Estimates, from a fitted model

# ML-estimated modulus of compression [gigapascals]; ML-estimated atomic volume [Å³]
As$_{2}$Au$_{2}$F$_{2}$O$_{7}$: 23.6 14.8
ErAu$_{3}$O$_{6}$: 138 13.0
GaTaSn$_{2}$: 97 22
Ga$_{0.54}$Fe$_{0.46}$O$_{2}$H: 145 8.7
Tb$_{23}$Si$_{6}$B$_{6}$: 68 24
YOs$_{4}$Sb$_{12}$: 110 23
MoNaO$_{2}$: 152 10.6
Lu(Fe$_{2}$Si)$_{2}$: 163 13.5
Li2In3Ga4Fe9Ir2: 125 14.3
LaHSe: 73 20
NbCuGe: 162 14.8
Al$_{0.02}$Y$_{0.98}$Te: 65 29
Zr$_{3}$Ag$_{6}$GeTe$_{10}$: 38.2 27
EuO$_{2}$: 167 13.1
Sb3TeI (R3m): 29.4 34
CuAs: 82 16.4
FeBr$_{3}$O$_{9}$: 33.0 14.8
BP0.95As0.05: 168 11.9
Si0.8Ti3Ge0.2C2: 180 12.0
CrNb$_{2}$ (Fd$\bar{3}$m, No. 227): 209 16.2
BaGeAs$_{2}$: 44.7 28
TmMnGaH$_{4}$F$_{6}$: 51 11.5
Sr$_{2}$FeOsO$_{6}$: 158 12.2
BaTa4O8: 178 12.9
Fe0.9Ni0.1: 146 11.9
Zn$_{0.3}$Co$_{2.7}$O$_{4}$: 232 9.3
ScAsRh: 139 16.3
Mg$_{1.92}$Li$_{0.08}$Si$_{0.8}$Sn$_{0.2}$: 51 22
C$_{0.98}$B$_{0.02}$: 388 6.1
SbTe: 38.0 32
N$_{0.43}$Mo$_{0.57}$ (Im$\bar{3}$m, No. 229): 352 10.8
SiB$_{2}$S$_{5}$: 19.0 21